Estimated by a model fitted to DFT

A-La2O3, Cd occupying one La site with C at a site normally held by O as its nearest neighbour by estimated HSE06 (remark: shallow levels aren't counted) -> transition level below conduction band (-2/-3) 1.47 eV
zinc-blende GaAs (space group F-43m), vacancy on the As sublattice as a nearest neighbour of P substituting for Ga by estimated HSE06 (remark: shallow levels aren't counted) -> energy of the 0/-1 transition below the conduction band bottom 0.4 eV